Estimates from a network trained on simulations (not first-principles results)

When Fm-3m Au(111) on Fm-3m Li2Se(110) is calculated with ML-r2SCAN+rVV10 with HSE06 band edges (remark: this method failed a lab check), the n-type SBH is 1.9 eV. We ran ML-r2SCAN+rVV10 with HSE06 band edges on Mo (110)/X1 oxyorthosilicate-structured La2SiO5 (−101) and found that its n-type SBH is 2.2 eV. When two-layer TaMoSe4 is calculated with ML-r2SCAN+rVV10 (remark: this method failed a lab check), the separation energy per unit area is 0.37 J/m². We ran ML-DFT-HSE06 on PbZrS4 (I41md, tetragonal) and found that its high-frequency dielectric constant is 9.